monolayer PdSe2 on NiTe2 was studied in ML-r²SCAN+rVV10 with HSE06 band edges (remark: this method failed a lab check), where its electron barrier equals 0.92 eV.
A dilute S dopant in δ-chromium was studied in ML-r2SCAN, where its heat of solution from its element equals 0.85 eV.